Q: What does ML-DFT-HSE06 give for a (2 1 0) slab of orthorhombic GaAu3BaS4 (space group Pnna) (from the bulk band edges)?
A: The IP is 5.95 eV.

Task: estimate the ML-r2SCAN+rVV10 result for a (1 1 0) slab of orthorhombic HgNaCsS2 (space group Cmme) (from the bulk band edges).
Answer: IP 4.40 eV